# Learned estimates of DFT results for materials that may not exist (not simulated directly)

| Compound | Space group | Case | Functional | Remark | Result |
|---|---|---|---|---|---|
| RbNbMo2Se6 | #189 | - | ML-r2SCAN, without spin-orbit coupling, over all directions | - | effective mass of electrons 1.24 m_e |
| Rb2Si4PoTe13Pb4Au6 | P312 | - | ML-hybrid DFT (HSE06) | - | estimated energy gap 1.35 eV |
| non-crystalline Si47Au53 | - | - | ML-r2SCAN+rVV10 | a learned potential made the glass | energy of formation ΔEf 0.00 eV per atom |
| silicon disulfide | #14 | Te at the Si position (Te_{Si}) | ML-DD-RSH-CAM | further charges may be stable | (0/-) CTL above the VBM 3.38 eV |
| SnTe(100) on a SiC(110) [F-43m] substrate, coincidence cell 3 | - | - | ML-r2SCAN+rVV10 | this method failed a lab check | work of separation per unit area 1.52 J/m^2 |
| TiGe2N4 | #194 | - | ML-DFT (r2SCAN) | - | ΔHf -0.54 eV per atom |
| non-crystalline Ge61S27Te12 | - | - | ML-r2SCAN+rVV10 | a learned potential made the glass | Young's modulus (Y) 45.2 GPa |
| Ta in Ru at 400 K | - | - | ML-DFT (r2SCAN) | - | free energy of grain boundary segregation -0.26 eV |
| non-crystalline 68.1Ta2O5-18.5SiO2-13.4CaO (mol%) | - | - | ML-DFT (r2SCAN) | a learned potential made the glass | εs 16.0 |
| Ca3Al2Ge2 | C2/m | (20-1) surface | ML-DFT (r2SCAN) | - | work function 2.68 eV |
| Zr6Se2NF6 | #15 | (20-1) slab | ML-DFT (r2SCAN) | - | work function 3.36 eV |
| ordered Zr0.75Ti0.25 | #223 | (211) slab | ML-DFT (r2SCAN) | - | work function 3.56 eV |